## pentatungsten trisilicide deposited on 6H-SiC(000-1)
ML-r2SCAN with HSE06 band edges results
remark: this method failed a lab check
n-type Schottky barrier: 1.21 eV

## gallium arsenide/In0.5625Ga0.4375As0.5625P0.4375 interface, pseudomorphic on GaAs(110)
ML-HSE06 + SOC results
remark: this method failed a lab check
barrier height for holes going from GaAs to In0.5625Ga0.4375As0.5625P0.4375: 0.00 eV

## fcc Zn, Zr as a dilute alloying solute
ML-r2SCAN meta-GGA results
impurity solution energy relative to its pure element: -0.58 eV

## sodium mercury oxide (Na14Hg2O9) [P1], Hg_i center, at the chemical potential limit most favorable to the defect
ML-r2SCAN with HSE06 band edges results
remark: further charges may be stable
formation energy for E_F in the middle of the band gap: 1.48 eV

## I4/mcm dihafnium silicide (001) covered by I4/mmm titanium trialuminide (101)
ML-r2SCAN+rVV10 results
remark: this method failed a lab check
ideal work of separation: 3.97 J m⁻²

## iron nickel silicide (Fe2NiSi3) [P63/mmc], (10-12) slab
ML-r2SCAN meta-GGA results
surface energy σ: 1.86 J m⁻²

## Nb2AlC deposited on H-terminated diamond(110)
ML-r2SCAN with HSE06 band edges results
remark: this method failed a lab check
n-type Schottky barrier: 4.91 eV

## ZnSO4 [F-43m]
ML-r2SCAN meta-GGA results
formation energy: -1.49 eV/atom

## a-Fe62Ba33W5 (at.%)
ML-r2SCAN meta-GGA results
remark: a learned potential made the glass; the modulus is about 15% above a fully relaxed glass's
tensile modulus: 31.6 GPa

## ScTaMn2Sb2As2O16 [Pna21]
ML-r2SCAN meta-GGA results
shear modulus: 80 GPa

## melt-quenched amorphous Al0.41Si0.41La0.18O1.2N0.34
ML-r2SCAN meta-GGA results
remark: a learned potential made the glass
formation energy per atom (ΔE_f): -2.71 eV/atom

## a-Fe82Co11Zr7 (at.%)
ML-r2SCAN meta-GGA results
remark: a learned potential made the glass
mass per unit volume: 7.69 g cm⁻³

## Sc4Al4Fe2Ge2O19 [Pmn21]
ML-r2SCAN meta-GGA results
estimated energy band gap: 1.83 eV

## calcium silver hafnium oxide (CaAg2HfO4) [P1], (1 -1 0) slab
ML-r2SCAN meta-GGA results
VBM depth below vacuum: 4.92 eV

## strontium magnesium germanide (SrMg2Ge) [P4/nmm]
ML-r2SCAN meta-GGA results
formation energy: -0.41 eV/atom

## P-43m Cu3NbSe4(100) on Pnnm RuSb2(110)
ML-r2SCAN+rVV10 with HSE06 band edges results
barrier height for holes going from Cu3NbSe4 to RuSb2: -0.48 eV